Machine-learning estimates, not calculations

{"compound": "Ba2Nb5O9(001) covered by ThTe(110)", "method": "ML-r2SCAN+rVV10", "work of interfacial separation [J/m2]": 1.65}